Q: What does ML-r2SCAN+rVV10 give for Ba4HfNpS12 (Cm)?
A: The estimated energy gap is 0.96 eV.